Neither calculated nor measured, every value below is a machine-learned model's estimate of what the named method would find. Some random noise has been added.

Note that the estimated HSE binding energy (positive if they attract) (between neutral defects) for the complex formed by substitutional Co and substitutional Y in elemental silicon is about 2.1 eV.
Turning to an overlayer of Ta (110) on tetragonal zirconia-type HfO$_2$ (001) with a sheet density of 9.2e14 C atoms per cm² at the buried interface (remark: this method failed a lab check: a work of adhesion's change between two substrates), the estimated r2SCAN+rVV10 interfacial work of separation (both surfaces relaxed, impurity retained by the one that binds it more strongly) amounts to 1.52 J m-2.
For one B atom in place of a host Si atom at the junction of La$_{0.8}$Si$_{0.2}$O$_{1.6}$ and Si (100) (remark: an idealized interface; a learned potential made the glass), the dopant segregation energy (best interface site relative to the semiconductor interior, negative if the interface is preferred) expected from estimated r²SCAN is -0.51 eV.
For the association energy (positive means attraction) for neutral pair from neutral constituents for the lithium–copper complex (Li<sub>i</sub>–Cu<sub>i</sub>) in zinc blende SiGe (atomically ordered alloy), the estimated HSE value is 0.7 eV.
Based on estimated HSE, the binding energy E<sub>b</sub> (> 0 is attractive) for neutral defects for a Ti<sub>Sn</sub>-Br<sub>O</sub> pair in α-SnO is estimated at about 0.74 eV.
For the work of adhesion (energy per area to part the interface into relaxed surfaces, leaving the impurity where the energy is lower) of the CuZn (110)/Sr$_2$TiO$_4$ (001) interface with H at an areal density of 4.4 nm^-2 (remark: not checked against measurements), estimated r²SCAN yields 0.7 J m-2.
Estimated relaxed separation work for the W (110)/α-cristobalite-type SiO$_2$ (101) boundary decorated with 9.8 S atoms per square nanometre (remark: not checked against measurements) (estimated r²SCAN): 0.0 J m-2.
For one Ga atom in place of a host Ge atom at the interface of Ge (111) with an overlayer of Ag (remark: an idealized interface), the dopant segregation energy (positive if the dopant prefers the semiconductor interior to every interface site) expected from estimated r²SCAN is -0.15 eV.
Estimated r²SCAN segregation energy (minimum dopant energy over interface sites minus its energy within the semiconductor) for a single Ga atom replacing Si at the buried interface of GdSi-covered SiGe (100) (remark: an idealized interface): about -0.6 eV.
For Cu (111) bonded to Ti-terminated Ti$_2$SC (0001) with an amount of C equivalent to 1/3 ML in between (remark: this method has passed no lab check, and failed one on pairs that react), the estimated r2SCAN+rVV10 separation energy per unit area (after relaxation, impurity kept on the side that minimizes the energy) is about 3.28 J m-2.
[estimated r2SCAN+rVV10] The interfacial work of separation for the Nb (110)/HfSi (210) interface with O at 0.79 monolayer coverage (remark: this method has passed no lab check, and failed one on pairs that react) is 1.65 J m-2.
Note that the estimated r2SCAN+rVV10 relaxed work of separation (impurity left on the energetically preferred surface) for the Ag (001)-on-polar orthorhombic hafnia-type ZrO$_2$ (100) interface carrying a sheet density of 8.7e14 F atoms per cm² (remark: this method failed a lab check: a work of adhesion's change between two substrates) is about 1.6 J m-2.
The estimated r²SCAN value of the interfacial dopant segregation energy for the S_Si substitutional defect located at the Si (110)/CaGe boundary (remark: an idealized interface) is -2.80 eV.
Within estimated HSE, the pair binding energy (neutral pair from neutral constituents, energy cost of separating the pair) for O-site C complexed with Al-site Be in θ-Al2O3 comes to 0.4 eV.
